Machine-learning estimates for known or invented materials:

| Formula | Space group | System | Theory | Remark | Result |
|---|---|---|---|---|---|
| rhombohedral Sc4Cu3As | R-3m, rhombohedral | - | ML-r2SCAN | - | Debye characteristic temperature 362 K |
| hexagonal Y3AuNi3Sn2 | P-62m, hexagonal | - | ML-r2SCAN | - | electronic density of states N(E_F) with SO coupling 0.641 per eV per atom |
| tetragonal Tb2ZnInRh2 | I-42m, tetragonal | neutral missing indium atom | ML-r2SCAN | 4f moments left out | vacancy-induced Δμ_tot -0.001 μB |
| monoclinic Sr2PdRhO6 | C2/m, monoclinic | - | ML-r2SCAN | - | rms band velocity at the Fermi level 1.21 ×10⁵ m/s |